Estimates for ideal, clean interfaces

* Ni(111) on O-ended PdCoO2(0001) (delafossite structure): ML-estimated r²SCAN+rVV10 (remark: this method has passed no lab check, and failed one on pairs that react) work of separation 3.7 J/m²
* Cmcm YGe(010) on C2/m Y2Si2O7(110): ML-estimated r²SCAN+rVV10 (remark: this method failed a lab check: work of separation) work of separation 1.2 J/m²